Properties predicted by machine learning.

ML-r2SCAN+rVV10 run on Na (100) (Im-3m) deposited on Ba2SnO4 (001) (I4/mmm) (remark: this method failed a lab check) finished: ideal work of separation = 0.4 J/m²
ML-r2SCAN run on ScNi5In7 in Imm2, neutral In vacancy, In-rich finished: E_form = 1.2 eV
ML-r2SCAN run on amorphous SiKON (34.5 at.% Si, 8.1 at.% K, 26.4 at.% O and 31 at.% N) (remark: a learned potential made the glass) finished: static relative permittivity ε_r = 7.2
ML-r2SCAN run on AlCa6O8 in Fm-3m (remark: without LO-TO splitting) finished: top zone-centre optical mode = 559 cm⁻¹
ML-r2SCAN+rVV10 with HSE06 band edges run on ScSe3Y in C2/m, No. 12, gallium-for-yttrium substitution (remark: further charges may be stable) finished: (+1/0) charge transition level above the VBM = 0.0 eV
ML-r2SCAN run on ordered Mg0.25Cd0.75SeO3 in P-1, No. 2 finished: predicted E_g = 4.1 eV
ML-HSE06 run on Fr2S3Th in C2/m, No. 12 finished: predicted E_g = 3.6 eV
ML-r2SCAN run on amorphous Co-Fe-Ti-Cr (32 at.% Fe, 19 at.% Ti and 16 at.% Cr, balance Co) (remark: a learned potential made the glass) finished: ΔE_f = 0.1 eV atom⁻¹
ML-r2SCAN+rVV10 run on SiO2 (01-11) (P3221) deposited on OsAl2 (001) (I4/mmm) (remark: this method failed a lab check) finished: ideal work of separation = 2.4 J/m²
ML-r2SCAN+rVV10 with HSE06 band edges run on P63/mmc Ti(0001) on F-43m GaP(111)A, fit 2 (remark: this method failed a lab check) finished: Schottky barrier Φ_n = 1.2 eV
ML-r2SCAN with HSE06 band edges run on Sr2Al2O5 in Ima2, F on O's site (remark: further charges may be stable) finished: (+1/0) charge transition level above the VBM = 4.2 eV
ML-r2SCAN run on BaNi3ZnAl in P2/m finished: incompressibility = 75 GPa
ML-r2SCAN+U run on MgOSrTe in P63mc, No. 186, (11-20) surface finished: E_surf = 0.6 J/m²
ML-HSEsol run on Na4Li8Sn3Te12 in C2 finished: predicted E_g = 1.8 eV
ML-r2SCAN run on Mg20Mn8Ni7O35 in R-3, No. 148 finished: predicted E_g = 1.8 eV
an ML model of a learned potential run on amorphous Se-Si-Ge (31 at.% Si and 9 at.% Ge, balance Se) finished: dens. = 3.3 g cm⁻³